Estimates, from a fitted model

Columns: ML-estimated elastic stiffness c_44 [GPa]; ML-estimated point of fusion [K]; ML-estimated incompressibility [GPa]
CaIF 13, 1148, 24.4
CsHoSe2 25, 1731, 39.5
Ag₀.₇₁Ge₀.₂₉ 26, 828, 93
SnRu 67, 1770, 143
AuI3 8, 504, 13.0
Bi₃B₅ (I4/mcm) 26, 1149, 61
Ni₀.₀₇Pt₀.₉₃ 90, 1840, 285
FeCuMo₃O₈ 47, 1446, 165
EuCdSi 36, 1347, 50
GaS3 11, 853, 23.3
ScRh₂ 90, 1933, 180
Ti₀.₈₁Sc₀.₁₉ 44, 1710, 91
Mg2Ta 38, 1399, 80
RbLa 6.5, 781, 8.1
K₂CrO₆ 10, 724, 27.0
Mo₃Sb₅.₈Te₁.₂ 72, 1473, 112
CrCoCu 110, 1363, 164
MnRh₃ 160, 1962, 215
Er₀.₄Mn₁.₆O₃ 75, 1791, 168
LiBrO₃ (P2₁3) 18, 574, 30.7
LaIn₅Ru 39, 1380, 74
Si0.8Co5.372Fe0.948W0.88 140, 1585, 226
TiNbRu (Im3̄m) 63, 2044, 205
Rb3Cd2SiF11 14, 999, 39.3
KNiBr₃ 5.6, 907, 19.5
Zr₀.₈₄Ce₀.₁₆O₂ 71, 2265, 162
ScRhSb3 41, 1350, 102
ZnIF 9, 805, 22.6
Nb₂ZnPb₃O₉ 54, 1418, 109
Y₂BBr₃Cl₆ 6.1, 584, 16.1
FeN₃ 32, 776, 65
Nb₂Ag₃I₁₃ 7.8, 637, 12.9